# Values estimated by a neural network for real and hypothetical materials

Calculations on CuPdSc4 in P4/mmm with ML-r2SCAN+rVV10 yield an enthalpy of formation of -0.35 eV atom⁻¹.

Calculations on Al2MgB2 in P-3m1 with ML-DFT (r2SCAN) yield a room-temperature resistivity of 10.1 μΩ-cm.

Calculations on Fe replacing Mg (Fe_Mg) in SrMg2O3 in Cmc21 with ML-r2SCAN with HSE06 band edges (remark: further charges may be stable) yield a charge-state transition level (0/-1) referenced to the VBM of 5.05 eV.

With ML-DFT (r2SCAN), we obtain for InNaRb2Cl6 in P21/c an average electron effective mass of 0.70 m0.

Calculations on Ta2HfB2 in Immm with ML-DFT (r2SCAN) yield a predicted VBM–CBM gap of 0.00 eV.

With ML-DFT (r2SCAN), we obtain for a neutral Sr vacancy in Sr2ScAlO5 in Pnma (Sr-rich) a formation energy of 8.61 eV.

With ML-r2SCAN+rVV10, we obtain for amorphous Si0.72La0.2Ca0.08O0.728N0.728 (remark: a learned potential made the glass) a formation energy E_f of -2.20 eV atom⁻¹.

Calculations on La4Rh3 on ZnS(110) with ML-DFT (r2SCAN) yield an interfacial energy per unit area (γ_int) of -1.81 J/m^2.

Calculations on a (331) slab of GaMn2Li in Fm-3m with ML-DFT (r2SCAN) yield a vacuum work function of 3.63 eV.

With an ML model of the study of a defect (r2SCAN, against HSE06's band edges), we obtain for Pd replacing Ge (Pd_Ge) in ordered Sn0.5Ge0.5O2 in Cmmm (remark: further charges may be stable) a ΔEf of the defect at midgap under optimal growth conditions for its formation of 0.70 eV.

Calculations on amorphous Ga38Se29S33 with ML-hybrid DFT (HSE06) (remark: a learned potential made the glass) yield a predicted electronic band gap ignoring tail states of 2.78 eV.

With ML-r2SCAN+rVV10, we obtain for CuYCaTe2Se in Cmcm (at 300 kelvin) a phonon thermal conductivity of the isotopically pure crystal of 1.77 W/mK.